Rough figures, taken from calculations and perturbed at random

As atom at an interstitial site, q = -1 in CdTe (zinc-blende) was studied in approximate r2SCAN, where its migration barrier (in all three dimensions) equals 0.29 eV.
Within approximate HSE06, a nearest-neighbor pair of Zn in place of one Sn atom and In substituting for Sn in tetragonal rutile SnO2 is found to have a transition level above valence band (-2/-3) of 1.96 eV.
A complex of the O vacancy and a vacant O site in hexagonal La2O3 was studied in approximate HSE06, where its thermodynamic -2/-3 level above the valence band equals 5.29 eV.
Within approximate HSE06, the 1NN complex of a single O interstitial with Pt at a site normally held by Si in silicon is found to have a +1/0 level, VBM-referenced of -0.15 eV.
An interstitial H atom paired with substitutional W on the Hf site at nearest-neighbour distance in monoclinic HfO2 (P21/c) was studied in approximate HSE06, where its pair binding energy at total charge +1 equals -0.06 eV.
Nitrogen replacing a sulfur atom next to a V_Mo vacancy in 2H-MoS2 (P63/mmc) was studied in approximate HSE06 (remark: N_S–v_Mo(-1) can rearrange into a lower defect; N_S–v_Mo can rearrange into a lower defect), where its complex binding energy with E_F at mid-gap equals 0.3 eV.
Within approximate HSE06, Ti on Al's site next to Zr on Al's site in wurtzite AlN (P63mc) is found to have a binding energy (positive if they attract) (Ti_Al(0) + Zr_Al(0) → Ti_Al–Zr_Al(0)) of 0.42 eV.
Within approximate HSE06, Se migration by the vacancy mechanism in Ge (Fd-3m) (diamond-cubic, on Ge's site, paired with a vacancy of Ge, charge -2) is found to have an activation energy for migration (in all three dimensions) of 1.33 eV.
Within approximate HSE06, a complex of Li on the Ga site and Mg substituting for Ga in wurtzite GaN (P63mc) (remark: the host may rearrange around Li_Ga–Mg_Ga(0)) is found to have a fixed-charge binding energy for Li_Ga(0) + Mg_Ga(0) → Li_Ga–Mg_Ga(0) of 0.73 eV.
Within approximate HSE06, Zr substituting for Al beside Si on the Al site in alpha-Al2O3 (R-3c) is found to have a neutral binding energy of 2.74 eV.
The H_i defect paired with Mg substituting for Zr at nearest-neighbour distance in monoclinic ZrO2 (P21/c) was studied in approximate HSE06, where its complex binding energy with E_F at the conduction band's bottom equals -0.3 eV.
A nearest-neighbor pair of an O interstitial and C on the Si site in 4H-SiC (P63mc) was studied in approximate HSE06 (remark: C_Si–O_i can rearrange into a lower defect), where its binding energy (positive if they attract) (Fermi level at mid-gap) equals 1.13 eV.
Within approximate HSE06, antimony replacing a germanium atom paired with a missing oxygen atom in rutile GeO2 is found to have a binding energy (positive if they attract) (Sb_Ge(+1) + v_O(+2) → Sb_Ge–v_O(+3)) of -1.59 eV.
The F-on-O substitution as a nearest neighbour of one N atom in place of a host O atom in HfSiO4 (I41/amd) was studied in approximate HSE06 (remark: the host may rearrange around F_O–N_O(-2); the host may rearrange around F_O(-1)), where its binding energy (positive if they attract) (Fermi level at the conduction band's bottom) equals 0.06 eV.
B on Si's site next to interstitial K in quartz (SiO2) (P3221) was studied in approximate HSE06, where its transition level above valence band (+1/0) equals 1.26 eV.
A complex of Mg replacing a Ga atom and S substituting for As in zinc-blende GaAs was studied in approximate HSE06, where its binding energy of the neutral pair equals 2.19 eV.